Estimates for ideal, clean interfaces

Compound & Method & Remark & Work of separation [J/m²] \\
\hline
ZrO₂(001) [P4₂/nmc] on top of ThOTe(001) [P4/nmm] & ML-predicted r2SCAN+rVV10 & - & 0.28 \\
Tm(0001) [P6₃/mmc] on top of BaPd(010) [Cmcm] & ML-predicted r2SCAN+rVV10 & - & 1.45 \\
P21/m Pt6Si5(001) on Cmcm CaAg(111) & ML-predicted r2SCAN+rVV10 & - & 2.45 \\
PdGa(110) [P2₁3] on top of SrS₂(112) [I4/mcm] & ML-predicted r2SCAN+rVV10 & this method failed a lab check: work of separation & 0.97 \\
Fm-3m SrSe(100) on I4/mmm Sr2TiO4(001) & ML-predicted r2SCAN+rVV10 & - & 0.48 \\
Y₂C₃(100) [I4̄3d] on top of Al(110) [Fm3̄m] & ML-predicted r2SCAN+rVV10 & - & 1.76 \\
TiAl-terminated Ti₃AlN(001)/Ca(001) interface & ML-predicted r2SCAN+rVV10 & this method has passed no lab check, and failed one on pairs that react & 1.48 \\
P63/mmc Hf(10-11) on I41/amd CaCrO4(110) & ML-predicted r2SCAN+rVV10 & this method failed a lab check: work of separation & 3.66 \\